{"formula": "amorphous Mg62Al20Ge12Ta6 oxide", "xc": "an ML model of a learned potential", "density [g/cm³]": 3.62}
{"formula": "Al2Te2Se", "sg": "Cmc2_1, #36", "case": "(111) face", "xc": "ML-r²SCAN+rVV10", "ionization energy [eV]": 5.81}
{"formula": "TaON (100) [P2_1/c] with an Ag2BaSnS4 (001) [I222] overlayer", "xc": "ML-r²SCAN+rVV10 with HSE06 band edges", "valence offset (film less substrate) [eV]": 2.09}
{"formula": "Ge–Si–As–Te glass (50 at.% Ge, 21 at.% Si, 12 at.% As and 17 at.% Te)", "xc": "an ML model of a learned potential", "density [g/cm³]": 4.70}
{"formula": "1L SnO on a Pt (110) electrode", "xc": "ML-r²SCAN+rVV10", "unrelaxed work of separation [J/m²]": 2.98}
{"formula": "Al2O3 (100) [C2/m] with a BeS (110) [F-43m] overlayer", "xc": "ML-r²SCAN+rVV10 with HSE06 band edges", "valence offset (film less substrate) [eV]": 0.96}
{"formula": "Pd4Ta3P", "sg": "Im-3m, #229", "xc": "ML-DFT-r2SCAN", "formation energy [eV per atom]": -0.30}
{"formula": "V3In gate on a-Al2O3", "xc": "ML-DFT-r2SCAN", "remark": "a learned potential made the glass", "unrelaxed work of separation [J/m²]": 0.97}
{"formula": "SiS2 (110) [Ibam]/SrMg2As2 (0001) [P-3m1]", "xc": "ML-r²SCAN+rVV10", "remark": "this method failed a lab check", "work of separation [J/m²]": 0.24}
{"formula": "tantalum zirconium titanium oxide glass (Zr/(Ta+Zr+Ti) = 0.43, Ti/(Ta+Zr+Ti) = 0.09)", "xc": "ML-DFT-r2SCAN", "remark": "a learned potential made the glass", "static dielectric constant": 21.3}
{"formula": "two-layer Hf2PS2 slab", "xc": "ML-r²SCAN+rVV10", "remark": "this method failed a lab check", "work of separation [J/m²]": 0.324}
{"formula": "C8H10F3N3O3", "sg": "P-1", "xc": "ML-r²SCAN+rVV10", "bulk modulus [GPa]": 15.6}
{"formula": "IrOs gate on a-HfSiO4", "xc": "ML-DFT-r2SCAN", "remark": "a learned potential made the glass", "unrelaxed work of separation [J/m²]": 1.04}
{"formula": "ordered Y2Se2.5S0.5", "sg": "C2/m, #12", "case": "calculated at 300 K", "xc": "ML-r²SCAN+rVV10", "isotopically pure lattice thermal conductivity [W/(m K)]": 2.93}
{"formula": "LaMoN3", "sg": "P31c", "xc": "ML-r²SCAN and r²SCAN+rVV10", "static dielectric constant": 36.6}
{"formula": "hafnium gallium aluminum titanium oxide glass (Ga/(Hf+Ga+Al+Ti) = 0.12, Al/(Hf+Ga+Al+Ti) = 0.08, Ti/(Hf+Ga+Al+Ti) = 0.08)", "xc": "ML-r²SCAN+rVV10", "remark": "a learned potential made the glass", "density [g/cm³]": 8.26}
{"formula": "CsRbIn2Sb8", "sg": "C2/c", "case": "temperature: 300", "xc": "ML-r²SCAN+rVV10", "mean lattice thermal conductivity with one isotope of each element at 300 K by the Boltzmann equation in r2SCAN [W/(m K)]": 0.66}
{"formula": "TaSnCaNaN4", "sg": "R3m, #160", "xc": "ML-r²SCAN+rVV10", "bulk modulus [GPa]": 146}
{"formula": "1L BiOI on a CoSi2 (110) electrode", "xc": "ML-r²SCAN+rVV10 with HSE06 band edges", "remark": "this method failed a lab check", "electron barrier [eV]": -0.26}
{"formula": "SrAgLa3", "sg": "I4mm", "xc": "ML-DFT-r2SCAN", "bulk modulus [GPa]": 25.6}
{"formula": "TlF4", "sg": "Cmmm, #65", "xc": "ML-r²SCAN+rVV10", "hole mass [m_e]": 3.8}
{"formula": "Rh8Mo12InMg2S18", "sg": "Cm, #8", "xc": "ML-DFT-r2SCAN", "plasma frequency [eV]": 1.15}
{"formula": "CuGa3As2Se2", "sg": "P-4m2", "case": "Si on Ga's site", "xc": "ML-DD-RSH-CAM", "remark": "further charges may be stable", "transition level above valence band (+1/0) [eV]": 1.26}
{"formula": "Zn (0001) [P6_3/mmc]/Se (10-10) [P3_121]", "xc": "ML-r²SCAN+rVV10", "remark": "this method failed a lab check", "work of separation [J/m²]": 0.54}
{"formula": "GaAs1−xPx (x = 0.3125)/Ge interface grown on InP(001)", "xc": "ML-HSE06 + SOC", "remark": "this method failed a lab check", "hole barrier from the first layer into the second [eV]": -0.53}
{"formula": "stannite SnZnCu2S4", "case": "(110) face, from the bulk band edges", "xc": "ML-DFT-r2SCAN", "ionization energy [eV]": 5.45}
{"formula": "1L PbI2 on a NbC (100) electrode", "xc": "ML-r²SCAN+rVV10", "unrelaxed work of separation [J/m²]": 0.35}
{"formula": "SnNb2C", "sg": "P-3m1, #164", "case": "(0001) face", "xc": "ML-RPBE", "adsorption energy of N by RPBE [eV]": 0.86}
{"formula": "interface between Ba (110) and BaO (110) (rock salt structure)", "xc": "ML-r²SCAN+rVV10 with HSE06 band edges", "electron barrier [eV]": -0.15}
{"formula": "Ti4P3 on a 4H-SiC (0001) substrate", "xc": "ML-r²SCAN with HSE06 band edges", "remark": "this method failed a lab check", "electron barrier [eV]": 0.96}
{"formula": "HfAg2Na2Te4", "sg": "P4_2/mcm, #132", "xc": "ML-DFT-HSE06", "estimated band gap [eV]": 2.09}
{"formula": "TiBa2O4", "sg": "F-43m, #216", "xc": "ML-PBE0", "formation energy [eV per atom]": -3.07}